Read every value below as a machine-learned estimate of what the stated method would give, not as a calculation or measurement. Some random noise has been added.

Result for the 1NN complex of W at an interstitial site with an extra B atom between lattice sites in CeO2 (remark: all defects neutral), surrogate HSE06 level, defect-pair binding energy: about 0.60 eV.
Here the pairing energy (isolated neutral defects minus neutral pair, positive if bound) for one Cu atom in an interstitial position paired with a single F interstitial at nearest-neighbour distance in TiO2 (P42/mnm) is given by surrogate HSE06 as about 2.42 eV.
With surrogate HSE06, the pairwise binding energy for the first-neighbour pair formed by the Ag-on-N substitution and the S_O substitutional defect in Si2N2O (Cmc21) (remark: all defects neutral) is 0.43 eV.
Property: binding energy (drop in energy from two distant neutral defects to one neutral pair); system: In0.5Ga0.5As, with In and Ga in alternate (001) planes (the real alloy is mostly random) containing the Cu interstitial and an extra N atom between lattice sites as nearest neighbours; surrogate HSE06 value: 1.4 eV.
With the surrogate HSE06 functional, the association energy (energy released on pairing, with all species neutral) for the first-neighbour pair formed by the Si_Ge substitutional defect and interstitial Cr in rutile GeO2 works out to 0.79 eV.
With the surrogate HSE06 functional, the pair stabilization energy (energy saved by combining two neutral defects into a neutral complex) for a complex of one Se atom in place of a host O atom and a single O vacancy at nearest-neighbour separation in InGaZnO4 works out to 0.53 eV.
Our surrogate HSE06 estimate of the defect-pair binding energy for Sb on the O sublattice adjacent to a single Sb atom replacing Al in α-Al2O3 (remark: all defects neutral) is 5.2 eV.
The table lists the surrogate HSE06 binding energy (cost of moving the two defects far apart, all species neutral) for 3C-SiC with one Zn atom in an interstitial position sitting right next to the N interstitial as 2.4 eV.
For the Fe interstitial captured by the O monovacancy in α-quartz SiO2, surrogate HSE06 gives the pairing energy (isolated neutral defects minus neutral pair, positive if bound) as about 2.8 eV.
Note that the surrogate HSE06 pairwise binding energy for HfO2 (Pca21) containing the Mn_Hf substitutional defect and interstitial Cu as nearest neighbours (remark: all defects neutral) is 5.44 eV.
Using surrogate HSE06, we find that the neutral-pair binding energy (positive when the pair is more stable than its separate neutral parts) for the Mn interstitial in the first coordination shell of Hf occupying one Ti site in SrTiO3 is about 0.81 eV.
What does surrogate HSE06 give for the pair binding strength (energy by which the neutral pair lies below its separate neutral constituents) of the first-neighbour pair formed by As occupying one N site and a vacancy left by a missing N atom in BN (F-43m)? 1.7 eV.
Evaluating the neutral complex binding energy for a pair of adjacent defects in rock-salt MgO comprising Sc at an interstitial site and a single Br atom replacing O with surrogate HSE06 gives -0.1 eV.
If surrogate HSE06 is used for the nearest-neighbour pair of a single S adatom and N on the Mo sublattice in monolayer MoTe2, the resulting binding energy (drop in energy from two distant neutral defects to one neutral pair) is 1.92 eV.
